Estimates from a network trained on simulations for known or invented materials

Calculations on AlGa₂Hg₂Te₂Se₃ in C2, No. 5 with ML-DFT-HSE06 yield an electronic permittivity of 8.3. With ML-DFT-HSE06, we obtain for PrLuSe₃ in Cmcm, No. 63 an electronic permittivity of 7.36.